| crystal | symmetry | system | functional | result |
|---|---|---|---|---|
| TiMoAs | P6̄2m, #189 | - | ML-r2SCAN | plasma frequency along the direction where it is highest 2.67 eV |
| Ta₅SnC₂ | I4/mcm, #140 | - | ML-r2SCAN | interband ε2 at 2 eV 21.2 |
| BaPdAs₂ | Cmcm, #63 | - | ML-r2SCAN | R(550 nm) 42.8 % |
| La4Zn3Pd | Pbcn | - | ML-r2SCAN | min. plasma freq. 2.43 eV |
| CsGaCdBr₆ | I4̄2m, #121 | - | ML-r2SCAN+rVV10 | predicted minimum direct band gap with spin-orbit coupling 3.45 eV |
| Ta₄AlInSn₂Ir | Cmm2, #35 | - | ML-r2SCAN | ΔEf with SOC -0.18 eV per atom |
| Cr₂Ga₃SiBSe₁₁ | I4₁md, #109 | - | ML-r2SCAN+SOC | valence-band spin-splitting energy 0.18 meV |
| Hf₅S₈ | R3̄m, #166 | - | ML-r2SCAN | interband ε2 at 2 eV 2.77 |
| Al₀.₃₁₂₅Ga₀.₆₈₇₅P/AlAs₀.₅P₀.₅ on Al₀.₃₁₂₅Ga₀.₆₈₇₅P(001) | - | - | ML-HSE06+SOC | predicted band gap of the first layer 2.23 eV |
| Na₅NbO₅ | C2/m, #12 | - | ML-r2SCAN | Debye temperature 487 K |
| C8H8I2CoN2O2 | C2/c | - | ML-r2SCAN+rVV10 | Debye velocity 1.80 km/s |
| CaZnSe | P4/nmm, #129 | - | ML-r2SCAN+rVV10 | crystal density 4.50 g/cm^3 |
| BaLa2O4 | Pnma | at 300 K | ML-r2SCAN | phonon thermal conductivity 1.99 W/m-K |
| BaCrGeF | P4/nmm, #129 | - | ML-r2SCAN | wavelength of the reflectance dip 493 nm |
| ZnFeN2 | Pna21 | - | ML-r2SCAN | elastic modulus c13 114 GPa |
| Si₂NbPdN | P4/mmm, #123 | - | ML-r2SCAN | absorptance averaged over the solar spectrum in the opaque limit 45.6 % |